- BaHgSe₂ (Pmc2₁), barium-site potassium: ML-HSE06 (remark: further charges may be stable) ε(+1/0) − Ev 0.17 eV